Estimated by a model fitted to DFT

P63/mcm Zr5Si3(0001) on R-3m RbLuSe2(0001) was studied in ML-estimated r2SCAN+rVV10 (remark: this method failed a lab check: work of separation), where its work of separation equals 0.8 J/m².